Properties predicted by machine learning for possibly hypothetical materials (not calculations).

## Ag$_{2}$FeGeSe$_{4}$ (Pc, #7)
ML-r²SCAN results
frequency of the highest phonon mode: 268 1/cm

## ZnBAlTeSe$_{3}$ (P1, #1)
ML-r2SCAN+rVV10 shifted to the HSE06 gap results
long-wavelength refractive index: 2.60

## Se$_{4}$I$_{2}$O$_{15}$ (P1, #1)
ML-r2SCAN+rVV10 and r2SCAN results
maximum clamped-film piezoelectric constant e$_{31}$,f: 0.47 C/m²

## NiCo2F8 (P1)
ML-r2SCAN+U results
largest atomic magnetic moment: 3.11 μB

## PbIn$_{2}$ZrS$_{6}$ (C2/m, #12), neutral sulfur-site vacancy
ML-r2SCAN+rVV10 results
total magnetic moment change ΔM upon vacancy formation: 0.000 μB

## Ag$_{5}$Au$_{5}$Zn$_{2}$ (C2/m, #12)
ML-r²SCAN results
lowest principal unscreened plasma frequency: 6.99 eV

## Co6IrPt5 (P-3m1)
ML-r²SCAN results
density of states at the Fermi level: 0.76 per eV per atom

## Zr$_{3}$V$_{4}$As$_{4}$O$_{20}$ (C2/c, #15)
ML-r2SCAN+U shifted to the HSE06 gap results
estimated absorption onset relative to the band gap: 0.061 eV

## Mg$_{3}$BSb$_{3}$ (P6$_{3}$/m, #176)
ML-r2SCAN shifted to the HSE06 gap results
long-wavelength refractive index: 3.39

## FrGaCl4 (Pmn21)
ML-r2SCAN+rVV10 results
estimated SOC-corrected minimum direct gap: 5.08 eV

## In7BN8 (Cm)
ML-r²SCAN results
highest electromechanical coupling k² in the thickness-shear mode: 5.1 %

## BaBiIr$_{15}$Pd (Pm, #6)
ML-r²SCAN results
product of electrical resistivity ρ and carrier mean free path λ: 12.6 ×10⁻¹⁶ Ω m²

## K$_{3}$Ag$_{2}$SnBr$_{9}$ (P3m1, #156)
ML-r2SCAN with spin–orbit coupling results
CB spin splitting: 0.0 meV

## Dy$_{2}$InGaTe$_{4}$ (R$\bar{3}$m, #166), calculated at 300 K
ML-r2SCAN+rVV10 results
constant-volume volumetric heat capacity ρc_v: 1.29 MJ/(m³ K)

## Nb$_{4}$Al$_{4}$GaCu$_{3}$ (P4/mmm, #123)
ML-r²SCAN results
Young's modulus: 225 GPa

## Sc3IrIn2N (Fd-3m)
ML-r²SCAN results
elastic stiffness constant C$_{12}$: 83 GPa